Calculated results with some random noise added

At the approximate HSE06 level, a complex of barium substituting for hafnium and carbon at an oxygen site in monoclinic HfO2 shows a binding energy (positive if they attract) (Ba_Hf(-2) + C_O(+4) → Ba_Hf–C_O(+2)) of 3.32 eV.

At the approximate HSE06 level, the C_N-Li_Al complex in w-AlN (remark: C_N–Li_Al(+5) can rearrange into a lower defect; C_N–Li_Al(+5) may not be converged; C_N–Li_Al can rearrange into a lower defect; C_N(+4) may not be converged) shows an energy gain upon C_N(+4) + Li_Al(+1) → C_N–Li_Al(+5) of 6.16 eV.